Values estimated by a neural network for materials that may not exist.

| crystal | symmetry | functional | B<sub>0</sub> [GPa] |
|---|---|---|---|
| tetragonal Cu<sub>2</sub>Li | I4<sub>1</sub>/amd, tetragonal | ML-r2SCAN | 85 |
| monoclinic Se<sub>2</sub>O | P2/c, monoclinic | ML-r2SCAN | 11.4 |
| tetragonal ReCuO<sub>3</sub> | I-42d, tetragonal | ML-r2SCAN | 190 |
| ScTe | I41md | ML-r2SCAN | 67 |
| N5InTe3 | C2/m | ML-r2SCAN | 25.4 |
| hexagonal Eu<sub>4</sub>OI<sub>6</sub> | P6<sub>3</sub>mc, hexagonal | ML-r2SCAN+rVV10 | 29.3 |
| SnGa7 | P-43m | ML-r2SCAN | 55 |
| hexagonal Li<sub>2</sub>GePb<sub>3</sub> | P6/mmm, hexagonal | ML-PBEsol | 41.0 |